Estimates for ideal, clean interfaces

1. Pm-3n Mo3Ga(110) on P63/mmc InSe(0001): ML-r2SCAN+rVV10 (remark: this method failed a lab check: work of separation) interface separation energy 2.13 J m-2
2. P21/c BaO2H2(001) on Cmc21 Rb2Se3(110): ML-r2SCAN+rVV10 interface separation energy 0.66 J m-2
3. P21/m TaSe3(001) on Ama2 Sr2SnS4(010): ML-r2SCAN+rVV10 (remark: this method failed a lab check: work of separation) interface separation energy 0.43 J m-2
4. Fm-3m TbAs(100) on I41/amd Sn(101): ML-r2SCAN+rVV10 interface separation energy 0.82 J m-2
5. CoGe2(110) on Ta(110): ML-r2SCAN+rVV10 interface separation energy 4.58 J m-2
6. Ti3AlN(111) on ScAlN2(100) [wurtzite (11-20)]: ML-r2SCAN+rVV10 (remark: this method failed a lab check: work of separation) interface separation energy 3.03 J m-2
7. ZnAs(001) on polar orthorhombic ZrO2(100): ML-r2SCAN+rVV10 interface separation energy 0.78 J m-2
8. HfC(100) on Cu2GeS3(010): ML-r2SCAN+rVV10 (remark: this method failed a lab check: work of separation) interface separation energy 1.06 J m-2
9. MnSb(10-10) on Pt(100): ML-r2SCAN+rVV10 interface separation energy 3.39 J m-2
10. P6422 TaSi2(0001) on P6/mmm ZrB2(0001): ML-r2SCAN+rVV10 interface separation energy 4.88 J m-2
11. Cr2AlC(0001) on Cu3Sn(100): ML-r2SCAN+rVV10 interface separation energy 4.2 J m-2
12. VRh3(110) on LuMg(111): ML-r2SCAN+rVV10 interface separation energy 4.88 J m-2
13. P-3m1 PtSe2(0001) on C2/c ZnSiO3(010): ML-r2SCAN+rVV10 (remark: this method failed a lab check: work of separation) interface separation energy 0.34 J m-2
14. HfTe3(001) on Pr2O2Te(101): ML-r2SCAN+rVV10 (remark: this method failed a lab check: work of separation) interface separation energy 0.55 J m-2
15. TiIr3(100) on Tm(10-10): ML-r2SCAN+rVV10 interface separation energy 4.83 J m-2
16. HfTe2(0001) on Co2AlSi2(0001): ML-r2SCAN+rVV10 interface separation energy 0.48 J m-2
17. Ti(10-10) on TiSi2(010) (Fddd): ML-r2SCAN+rVV10 interface separation energy 4.55 J m-2
18. V(110) on ScNbO4(110): ML-r2SCAN+rVV10 (remark: this method failed a lab check: work of separation) interface separation energy 2.59 J m-2
19. W2C(111) on Nb3Al2C(100): ML-r2SCAN+rVV10 interface separation energy 5.21 J m-2
20. SrTl(111) on Mn5Ge3(10-10): ML-r2SCAN+rVV10 interface separation energy 1.62 J m-2
21. Sr2NBr(10-14) on CaCrO4(100): ML-r2SCAN+rVV10 interface separation energy 0.68 J m-2
22. Nb5Se4(100) on ZrSi2(010): ML-r2SCAN+rVV10 interface separation energy 1.1 J m-2
23. Sc2C(0001) on MoSi2(101): ML-r2SCAN+rVV10 interface separation energy 3.48 J m-2
24. CrO2(110) on Sr(10-11): ML-r2SCAN+rVV10 interface separation energy 3.36 J m-2
25. HfGeTe4(010) on InGaP2(112) [zincblende (110)]: ML-r2SCAN+rVV10 interface separation energy 0.33 J m-2
26. Fm-3m Rb2PbCl6(111) on P63/mmc MoTe2(0001): ML-r2SCAN+rVV10 interface separation energy 0.29 J m-2
27. In(110) on TaRu(111): ML-r2SCAN+rVV10 interface separation energy 3.2 J m-2
28. F-43m GaAs(111)A on R-3m TlSbTe2(0001): ML-r2SCAN+rVV10 interface separation energy 0.29 J m-2
29. SrGa4O7(100) on SnO2(101): ML-r2SCAN+rVV10 interface separation energy 2.22 J m-2
30. TiSi2(111) (Fddd) on InBr(010): ML-r2SCAN+rVV10 (remark: this method failed a lab check: work of separation) interface separation energy 0.54 J m-2
31. Mo(110) on Tl2PtCl6(110): ML-r2SCAN+rVV10 (remark: this method failed a lab check: work of separation) interface separation energy 1.89 J m-2
32. Li(110) on top of Y2Si2O7(111): ML-r2SCAN+rVV10 (remark: this method failed a lab check: a work of adhesion's change between two substrates) work of interfacial separation per unit area 1.28 J m-2